Rough figures, taken from calculations and perturbed at random

Calculations on a nearest-neighbor pair of substitutional silicon on the gallium sublattice and carbon at an oxygen site in β-Ga2O3 with approximate HSE06 (remark: C_O–Si_Ga(+5) may not be converged) yield a binding energy (positive if they attract) (C_O(+4) + Si_Ga(+1) → C_O–Si_Ga(+5)) of -0.26 eV.
Calculations on a complex of an O atom occupying a C site and a H atom at an interstitial site in β-SiC with approximate HSE06 yield a charge-conserving binding energy for O_C(+2) + H_i(+1) → O_C–H_i(+3) of -0.83 eV.
With approximate HSE06, we obtain for the Hf monovacancy with S occupying one O site as its nearest neighbour in monoclinic HfO2 [P21/c] (remark: S_O–v_Hf(0) can rearrange into a lower defect; S_O–v_Hf can rearrange into a lower defect; the host may rearrange around v_Hf(0)) a binding energy (positive if they attract) (between neutral defects) of 7.05 eV.
Calculations on the Al_Si substitutional defect adjacent to the O vacancy in alpha-quartz SiO2 with approximate HSE06 yield a neutral-state association energy of 2.51 eV.